ML estimates for real and hypothetical materials (not calculations).

With ML-r2SCAN, we obtain for the (10-110) surface of Hf5CN4 (R-3m) an adsorption energy of F by r2SCAN of -2.74 eV. Calculations on ML ZrS₂ supported on TaS₂ with ML-r²SCAN+rVV10 yield a unrelaxed work of separation of 0.26 J/m². With ML-r2SCAN, we obtain for Ca4Cr5AgSeS11 (Pbcn) an electronic permittivity of 8.1. Calculations on RuTi₄Ge (001) (I422, #97) with ML-RPBE yield an adsorption energy of O by RPBE of -2.87 eV. With ML-r²SCAN+rVV10, we obtain for amorphous In₀.₆₃Si₀.₂₈Zn₀.₀₉O₁.₅₉₅ (remark: a learned potential made the glass) a formation energy of -2.14 eV/atom. With ML-r²SCAN+rVV10, we obtain for amorphous Ti₀.₇₆La₀.₂₄O₁.₈₈ (remark: a learned potential made the glass) a density of 4.65 g/cm³. With an ML model of a learned potential, we obtain for amorphous silicon tantalum oxynitride (Ta/(Si+Ta) = 0.22, N/(N+O) = 0.29) a density of 3.75 g/cm³. With ML-r²SCAN+rVV10, we obtain for DyHoZr2C4 (R-3m) a shear modulus of 118 GPa. Calculations on Bi2Mg8Te5 (C2) with ML-r²SCAN+rVV10 yield an electron effective mass of 0.200 m_e. Calculations on LiCaRuH6 (F-43m) with ML-r2SCAN yield a shear modulus of 31.4 GPa. Calculations on Cu(001) on top of MgSiN₂(010) with ML-r²SCAN+rVV10 (remark: this method failed a lab check) yield a work of separation of 1.65 J/m². Calculations on CoCrB (Pnma, #62) with ML-r2SCAN yield a bulk modulus of 235 GPa. Calculations on Ti₂EuKO₆ (P1, #1) with ML-r2SCAN yield a formation energy of -3.15 eV/atom. Calculations on amorphous Li29Se56S15 with ML-r2SCAN (remark: a learned potential made the glass) yield a static dielectric constant of 11.4. Calculations on amorphous Ti₀.₈₂Bi₀.₁₈O₁.₉₁ with ML-r²SCAN+rVV10 (remark: a learned potential made the glass) yield a Young's modulus of 107 GPa. With ML-r²SCAN with HSE06 band edges, we obtain for a substitutional Er impurity at the W site in WSn₂Sr₃Ba₂O₁₂ (R3̄, #148) (in the growth environment that most promotes this defect) (remark: further charges may be stable) a formation energy with Fermi level in mid gap of 1.64 eV. With ML-r2SCAN, we obtain for LiCs₂P (010) (Cmcm, #63) an adsorption energy of F by r2SCAN of -1.70 eV. Calculations on NaSbTeS (R3m, #160) with ML-r2SCAN yield an electronic permittivity by r2SCAN of 12.0. Calculations on a Ge vacancy in CdAg₂GeS₄ (I4̄, #82) (in the growth environment that most promotes this defect) with ML-r²SCAN with HSE06 band edges (remark: further charges may be stable) yield a formation energy with Fermi level in mid gap of 2.40 eV. With ML-HSE06, we obtain for InRbLiF₅ (C2/c, #15) a predicted band gap of 7.24 eV. Calculations on Sr₃Ba₃P₄S₁₆ (Pmc2₁, #26) with ML-r2SCAN yield a hole mass of 2.70 m_e. With ML-r2SCAN, we obtain for Be₄SmLaP₂N₈ (P4/mmm, #123) a hole mass of 1.00 m_e. With ML-r²SCAN+rVV10, we obtain for Na₁₀K₂Cs₃P₅ (P6₃mc, #186) (remark: without LO-TO splitting) a highest zone-center phonon of 263 cm-1. With ML-r2SCAN, we obtain for a neutral Cr vacancy in PdCr₃N (P4̄m2, #115) (chromium-rich environment) a formation energy of 1.46 eV.